Neural-network predictions for materials that may not exist (not first-principles results)

| formula | symmetry | case | functional | result |
|---|---|---|---|---|
| RbYbO2 | P6522 | at 300 K | ML-r2SCAN | lattice thermal conductivity κ_pure of isotopically pure material 6.3 W/m-K |
| Ga5O7(OH) | P6_3mc, no. 186 | evaluated at temperature T = 300 K | ML-r2SCAN | lattice thermal conductivity κ_pure of isotopically pure material 6.8 W/m-K |
| vanadium(IV) telluride | C2/m, no. 12 | temperature: 300 | ML-r2SCAN | lattice contribution to the thermal conductivity at 300 K (directional average, single isotope per element, r2SCAN + BTE) 3.5 W/m-K |
| CsAgIn2S4 | P4/mcc, no. 124 | temperature: 300 | ML-r2SCAN | lattice contribution to the thermal conductivity at 300 K (directional average, single isotope per element, r2SCAN + BTE) 1.05 W/m-K |
| FeNiCrO4 spinel | P4_122, no. 91 | evaluated at temperature T = 300 K | ML-r2SCAN+U | lattice thermal conductivity κ_pure of isotopically pure material 25.9 W/m-K |
| Na2Mg3TiBi4 | P1 | temperature: 300 | ML-r2SCAN | lattice contribution to the thermal conductivity at 300 K (directional average, single isotope per element, r2SCAN + BTE) 0.90 W/m-K |
| CaTl2Te4 | Cccm, no. 66 | evaluated at temperature T = 300 K | ML-r2SCAN+rVV10 | lattice thermal conductivity κ_pure of isotopically pure material 0.51 W/m-K |
| CaTiN2 | P4/nmm | at 300 K | ML-r2SCAN | lattice thermal conductivity κ_pure of isotopically pure material 10.4 W/m-K |
| In3ONS2 | C2/m, no. 12 | evaluated at temperature T = 300 K | ML-r2SCAN | lattice thermal conductivity κ_pure of isotopically pure material 5.8 W/m-K |
| NaIn7As6Te2 | P-4m2, no. 115 | evaluated at temperature T = 300 K | ML-r2SCAN+rVV10 | lattice thermal conductivity κ_pure of isotopically pure material 4.2 W/m-K |
| ScNiSb | F-43m, no. 216 | evaluated at temperature T = 300 K | ML-r2SCAN | lattice thermal conductivity κ_pure of isotopically pure material 15.6 W/m-K |
| Lu2Ge2Se5 | P-3m1, no. 164 | evaluated at temperature T = 300 K | ML-r2SCAN | lattice thermal conductivity κ_pure of isotopically pure material 1.95 W/m-K |
| Sr2CoSeO6 | P2_1/c, no. 14 | evaluated at temperature T = 300 K | ML-r2SCAN+U | lattice thermal conductivity κ_pure of isotopically pure material 2.93 W/m-K |
| Be3GeAs2Te2 | C2/c, no. 15 | temperature: 300 | ML-r2SCAN+rVV10 | lattice contribution to the thermal conductivity at 300 K (directional average, single isotope per element, r2SCAN + BTE) 39 W/m-K |
| ordered MgTe0.75S0.25 | Pmm2, no. 25 | evaluated at temperature T = 300 K | ML-r2SCAN+rVV10 | lattice thermal conductivity κ_pure of isotopically pure material 8.6 W/m-K |
| Mg3MoN4 | P-6m2 | temperature: 300 | ML-r2SCAN | lattice contribution to the thermal conductivity at 300 K (directional average, single isotope per element, r2SCAN + BTE) 33 W/m-K |